Surrogate-model predictions

We ran ML-predicted r2SCAN+rVV10 on a ScNiBi(110)/GeSe(100) junction and found that its work of separation is 0.95 J/m².

We ran ML-predicted r2SCAN+rVV10 on an YSi(010)/Hf5Si3(10-10) junction and found that its work of separation is 2.47 J/m².

When a LaZn5(11-21)/TbTe(100) junction is calculated with ML-predicted r2SCAN+rVV10, the work of separation is 1.25 J/m².

We ran ML-predicted r2SCAN+rVV10 on an YbSi2(11-20)/WC(10-10) junction and found that its work of separation is 2.81 J/m².

When a Ru4Si3(001)/LaRh(010) junction is calculated with ML-predicted r2SCAN+rVV10, the work of separation is 3.07 J/m².

We ran ML-predicted r2SCAN+rVV10 on a RuAl(100)/Pt5Se4(001) junction and found that its work of separation is 2.83 J/m².

When a PtSe2(0001)/AlN(10-10) junction is calculated with ML-predicted r2SCAN+rVV10 (remark: this method failed a lab check: work of separation), the work of separation is 0.61 J/m².

When a Zr(0001)/NbGa3(112) junction is calculated with ML-predicted r2SCAN+rVV10, the work of separation is 3.53 J/m².

When Ba(110)/KCl(110) is calculated with ML-predicted r2SCAN+rVV10 (remark: this method failed a lab check: a work of adhesion's change between two substrates), the work of separation is 0.41 J/m².

We ran ML-predicted r2SCAN+rVV10 on a BaMoO3(100)/InP(110) junction (remark: this method failed a lab check: work of separation) and found that its work of separation is 1.05 J/m².

When Im-3m W(100) on P63mc CdS(11-20) is calculated with ML-predicted r2SCAN+rVV10 (remark: this method failed a lab check: work of separation), the work of separation is 2.52 J/m².

When a Ni(110)/cubic C(100) junction is calculated with ML-predicted r2SCAN+rVV10 (remark: this method failed a lab check: work of separation), the work of separation is 4.21 J/m².